Exercise 4. Use the fact that the ML-estimated bulk modulus K of PPbO₃ is 39.7 GPa.
Exercise 4. Use the fact that the ML-estimated bulk modulus K of dihafnium nitride (Hf₂N) is 198 GPa.